Approximate values: calculated results with some random noise added.

Turning to Se in place of Si at the interface of GaP on Si(001) (1.69×10¹⁴ per cm²), the approximate HSE06 segregation energy (from the interior of Si) amounts to about -0.1 eV.
Using approximate HSE06+SOC, we find that the electron barrier from the first layer into the second for the interface of InP1−xSbx (x = 0.625) with InSb, strained to In0.75Ga0.25Sb (001) is 0.5 eV.
According to approximate PBE0, the transition level above valence band (+4/+3) for the N-Ti pair (N_{O}–Ti_{Zr}) in monoclinic zirconium dioxide equals about 1.17 eV.
Using approximate r2SCAN, we find that the binding energy (positive if they attract) (Cl_Te(+1) + v_Te(+2) → Cl_Te–v_Te(+3)) for the Cl-vacancy pair (Cl_{Te}–V_{Te}) in cubic zinc telluride (ZnTe) (F-43m) (remark: v_Te can rearrange into a lower defect) is about -0.46 eV.
At the approximate r²SCAN+rVV10 with HSE06 band edges level, the hole barrier from the lower sheet into the upper for the BiOCl/ScOBr vdW heterojunction (remark: this method failed a lab check: barrier for holes) is 0.13 eV.
The entry for the Sb-doped a-Ti0.50(Si,Ge)0.50/Si0.5Ge0.5 contact (wide sample 4, dopant on Si site 5 in plane 1, with 4 Ti and 2 Si nearest neighbours) records the approximate HSE06 (Ansatz, unrelaxed) segregation energy from the bulk as -0.54 eV.
If approximate HSE06 is used for the S-Se pair (S_{As}–Se_{As}) in zinc-blende gallium(III) arsenide (F-43m) (remark: the host may rearrange around S_As–Se_As(0)), the resulting binding energy (positive if they attract) (between neutral defects) is -0.2 eV.
For the Al-B pair (Al_{Si}–B_{Si}) in sinoite (disilicon dinitride oxide), approximate HSE06 gives the binding energy (positive if they attract) (between neutral defects) as about 0.66 eV.
With exchange and correlation described by approximate r2SCAN, the migration barrier (in all three dimensions) for interstitial Li diffusion in zinc-blende ZnSe (q = +1) is about 0.08 eV.
The approximate PBE0 functional places the binding energy (positive if they attract) (Al_La(+1) + O_i(0) → Al_La–O_i(+1)) for the Al-O pair (Al_{La}–O_{i}) in A-lanthana at about 0.3 eV.
With approximate r²SCAN+rVV10, the work of separation for AlSb(110) covered by Cu3Sn(100) (remark: this method failed a lab check: work of separation) is about 1.10 J/m².
